Compound	Method	Remark	Predicted band gap including tail states [eV]
a-Ti0.48Ta0.38La0.14O2.12	ML-HSE	a learned potential made the glass	4.3
amorphous Si63Al30Sc7 oxide	ML-r²SCAN	a learned potential made the glass	4.4
a-La0.5Si0.45Ta0.05O1.775	ML-r²SCAN	a learned potential made the glass	4.5
amorphous Te91Ce9 oxynitride with 30% N	ML-r²SCAN	a learned potential made the glass	1.7